Machine-learning estimates, not calculations

ML-estimated r2SCAN+rVV10 predicts that I4/mcm Mo5Si3(110) on Cmcm CaSO4(010) (remark: this method failed a lab check: work of separation) has an ideal work of separation of 0.59 J/m2.
ML-estimated r2SCAN+rVV10 gives the orthorhombic Ca2Si (100)/trigonal Ho2O2Se (0001) interface an ideal work of separation of 0.82 J/m2.
ML-estimated r2SCAN+rVV10 gives the cubic DyH2 (111)/rhombohedral La4Ti3O12 (01-12) interface (remark: this method failed a lab check: work of separation) an ideal work of separation of 1.23 J/m2.
ML-estimated r2SCAN+rVV10 predicts that the cubic Al (111)/orthorhombic HfSi2 (021) interface has an ideal work of separation of 1.93 J/m2.